Estimates from a network trained on simulations for real and hypothetical materials.

## thorium nitride iodide (ThNI) (P4/nmm), (102) surface plane, from the bulk band edges
ML-DFT-r2SCAN results
ionisation energy: 5.35 eV

## CoCu2In7 (P4/mnc), (103) surface
ML-DFT-r2SCAN results
γ_surf: 0.74 J/m²

## Li5AgS3 (C2/c)
ML-DFT-r2SCAN results
effective hole mass: 1.03 mₑ

## TiNbP2 (P-3m1)
ML-DFT-r2SCAN results
incompressibility: 159 GPa

## nickel in molybdenum at 700 K
ML-DFT-r2SCAN results
ΔG_seg (bulk → GB): -1.21 eV

## Sc5Si3 on 6H-SiC(000-1)
ML-DFT-r2SCAN results
γ_int: 1.56 J/m²

## β-Al0.25In0.25Ga1.5O3–β-Ga0.75Al1.25O3 heterointerface, (−201) orientation, at the in-plane lattice constant of β-AlIn0.25Ga0.75O3
an ML model of a dielectric-dependent hybrid with spin–orbit coupling results
remark: this method failed a lab check
valence band step from the second layer to the first layer: 0.43 eV

## TlScBr3 (P-1), (2-10) surface, from the bulk band edges
ML-r2SCAN+U+rVV10 results
ionisation energy: 4.61 eV